Estimates for ideal, clean interfaces

formula	theory	remark	interfacial work of separation [J m⁻²]
Mo3Te4 (10-11) [R-3] deposited on Cs2PtCl6 (100) [Fm-3m]	ML-predicted r2SCAN+rVV10	this method failed a lab check: work of separation	0.3
Cr2AlC (0001) [P6_3/mmc] deposited on Ti (10-11) [P6_3/mmc]	ML-predicted r2SCAN+rVV10	-	5.1